A fitted model's guesses for real and hypothetical materials (not calculations).

We ran ML-r2SCAN with HSE06 band edges on a film of HfH₂ on ZnS(110) (remark: this method failed a lab check) and found that its n-type barrier height is 1.06 eV.
When a film of RhGa on Si(110), with interfacial B is calculated with ML-r2SCAN with HSE06 band edges (remark: this method failed a lab check), the n-type barrier height is 0.76 eV.
We ran ML-r2SCAN with HSE06 band edges on a film of LaIr₅ on Ga₂AsSb(001) (remark: this method failed a lab check) and found that its n-type barrier height is 0.01 eV.
We ran ML-r2SCAN with HSE06 band edges on a film of ReSi on α-Ga₂O₃(0001) (remark: this method failed a lab check) and found that its n-type barrier height is 0.49 eV.
We ran ML-r2SCAN with HSE06 band edges on IrTe2 on AlGaN2(10-10) (remark: this method failed a lab check) and found that its n-type barrier height is 2.26 eV.
When a film of Sc₃CoC₄ on α-Ga₂O₃(0001) is calculated with ML-r2SCAN with HSE06 band edges (remark: this method failed a lab check), the n-type barrier height is -0.08 eV.
We ran ML-r2SCAN with HSE06 band edges on a film of Nb on N-terminated diamond(100) (remark: this method failed a lab check) and found that its n-type barrier height is 3.51 eV.
We ran ML-r2SCAN with HSE06 band edges on ScGa on diamond(111) (remark: this method failed a lab check) and found that its n-type barrier height is 4.00 eV.
When a film of TaPt₃ on AlN(0001) is calculated with ML-r2SCAN with HSE06 band edges (remark: this method failed a lab check), the n-type barrier height is 3.05 eV.
When a film of YIr on GaN(0001) is calculated with ML-r2SCAN with HSE06 band edges (remark: this method failed a lab check), the n-type barrier height is 0.76 eV.
We ran ML-r2SCAN with HSE06 band edges on TaC on 6H-SiC(0001) (remark: this method failed a lab check) and found that its n-type barrier height is 0.05 eV.
We ran ML-r2SCAN with HSE06 band edges on a film of TaRu on H-terminated diamond(110) (remark: this method failed a lab check) and found that its n-type barrier height is 4.68 eV.